formula & space group & system & functional & remark & result \\
\hline
orthorhombic O$_4$SmV & No. 61 & - & ML-r²SCAN with spin–orbit coupling & 4f levels left out & r2SCAN gap with the coupling 3.47 eV \\
LaPtGa4 & P21/m & - & ML-r2SCAN meta-GGA & - & interband ε2 (1.25 eV) 37.9 \\
Y6InGe2S3 & F222 & - & ML-r²SCAN+rVV10 & - & reflectance (633 nm) 39.7 % \\
CdSn2 & Pna21 & neutral Cd vacancy, Cd-rich & ML-r2SCAN meta-GGA & - & change of net moment 0.00 μB \\
CrH2V3O10 & C2 & - & ML-r²SCAN+U & - & mean sound speed 3.39 km/s \\
tetragonal CuGaMn$_2$Te$_4$ & No. 121 & temperature: 300 K & ML-r²SCAN+rVV10 & - & isochoric heat capacity 1.37 MJ/(m³ K) \\
B-terminated VB$_2$(0001) (aluminium diboride type)/Au(111) interface & - & - & ML-r²SCAN+rVV10 & - & spacing 2.18 Å \\
monoclinic BiCeLi$_2$Se$_4$ & No. 10 & - & ML-r²SCAN shifted to the HSE06 gap & - & onset of direct absorption at 10 per μm 4.19 eV \\
Mg2Si & Fm-3m & N on Si's site, in the growth that favours it most & ML-r²SCAN with HSE06 band edges & further charges may be stable & formation energy with Fermi level at valence band top (charge 0) 2.61 eV \\
PNi2Al & Pmmn & - & ML-r2SCAN meta-GGA & - & interband ε2 (1 eV) 23.8 \\
Pb5Cr3O12I & P21 & - & ML-r²SCAN+U shifted to the HSE06 gap & - & birefringence at 589 nm 0.073 \\
Sc5UP4W4 & Pmm2 & - & ML-r2SCAN meta-GGA & - & Poisson ratio 0.245 \\
triclinic BiNi$_2$O$_4$ & No. 2 & - & ML-r²SCAN+U shifted to the HSE06 gap & - & predicted onset above band gap 0.156 eV \\
tetragonal BrINa & No. 139 & - & ML-r²SCAN+rVV10 & - & volume 33.4 Å³/atom \\
Cd8ZnBeFe6Si16O48 & C2 & - & ML-r²SCAN+U & - & largest atomic moment 3.57 μB \\
tetragonal MgSiSrZn$_2$ & No. 129 & - & ML-r2SCAN meta-GGA & - & resistivity times mean free path along best axis 16.7 ×10⁻¹⁶ Ω m² \\
tetragonal C$_2$Ce$_2$Ga & No. 139 & - & ML-r2SCAN meta-GGA & - & hydrostatic bulk modulus 82 GPa \\
KF(100) [Fm-3m]/Cu$_2$CdSiTe$_4$(001) [I-42m] heterointerface & - & - & ML-r²SCAN+rVV10 with HSE06 band edges & - & conduction offset (film less substrate) 2.90 eV \\
monoclinic BNbO$_4$ & No. 13 & - & ML-r2SCAN meta-GGA & - & Debye temperature of the mean phonon frequency 1009 K \\
SnNbO4 & Cm & interstitial Zn & ML-r²SCAN, against HSE06's band edges & - & defect's deepest level, from the nearer band edge 0.55 eV \\
hexagonal BrCo$_2$F$_7$Mn$_{14}$Ta$_8$ & No. 187 & - & ML-r2SCAN meta-GGA & - & unscreened plasma energy of free electrons 1.78 eV \\
tetragonal Al$_2$HoLa$_9$ & No. 141 & - & ML-r2SCAN meta-GGA & - & resistivity times mean free path along worst axis 27.2 ×10⁻¹⁶ Ω m² \\
MnNbSe5 & P21/m & - & ML-r2SCAN meta-GGA & - & states at Fermi level 0.281 per eV per atom \\
SrPoSi3O9 & P-6c2 & - & ML-r²SCAN shifted to the HSE06 gap & - & refractive index at 589 nm 1.78 \\